Within ML-DFT (r2SCAN), orthorhombic Li2MgSnS4 in Pmn21 is found to have an atomisation energy per atom of 3.70 eV atom⁻¹.
Within ML-DFT (r2SCAN), trigonal barium aluminosilicate (BaAl2Si2O8) in P-3m1 is found to have an atomisation energy per atom of 6.43 eV atom⁻¹.
hexagonal Zr8Nb3FeCo4Ir2 in P63/mmc was studied in ML-DFT (r2SCAN), where its atomisation energy per atom equals 6.09 eV atom⁻¹.
cubic Ni2MnSb in Fm-3m was studied in ML-DFT (r2SCAN), where its atomisation energy per atom equals 3.96 eV atom⁻¹.